Machine-learning estimates, not calculations

## P42/nmc HfO2(101)/R-3m GeSb2Te4(0001) junction
ML-predicted r²SCAN+rVV10 results
work of separation: 0.38 J/m²

## Fm-3m Co2FeSi(110)/R-3m CuAlO2(01-12) junction
ML-predicted r²SCAN+rVV10 results
remark: this method failed a lab check: work of separation
work of separation: 1.43 J/m²

## Fm-3m CaTe(100)/P63mc GaN(10-10) junction
ML-predicted r²SCAN+rVV10 results
work of separation: 0.72 J/m²

## Cmcm NbB(111)/Pnma SrTa2O6(100) junction
ML-predicted r²SCAN+rVV10 results
remark: this method failed a lab check: work of separation
work of separation: 1.5 J/m²

## I4/mmm Sr4As2O(001)/Fm-3m SrS(100) junction
ML-predicted r²SCAN+rVV10 results
work of separation: 0.45 J/m²

## P-3m1 MgBr2(0001)/Pn-3m SiC2N4(110) junction
ML-predicted r²SCAN+rVV10 results
work of separation: 0.11 J/m²

## Fm-3m Rb2O(111)/Ibam SiS2(100) junction
ML-predicted r²SCAN+rVV10 results
work of separation: 0.23 J/m²

## Fd-3m TiW(100) [bcc (100)] on Pm-3m Ti3AlN(100)
ML-predicted r²SCAN+rVV10 results
work of separation: 3.34 J/m²

## Fm-3m TaN(100)/F-43m ThNiSn(100) junction
ML-predicted r²SCAN+rVV10 results
remark: this method failed a lab check: work of separation
work of separation: 1.74 J/m²

## F-43m InAs(110)/P63/mmc AgCoO2(10-10) junction
ML-predicted r²SCAN+rVV10 results
work of separation: 0.8 J/m²

## I-42m Cu2ZnGeSe4(101)/F-43m GaSb(110) junction
ML-predicted r²SCAN+rVV10 results
work of separation: 0.79 J/m²

## Pm-3m NbIr3(100)/I4/mmm KAgO(110) junction
ML-predicted r²SCAN+rVV10 results
remark: this method failed a lab check: work of separation
work of separation: 1.16 J/m²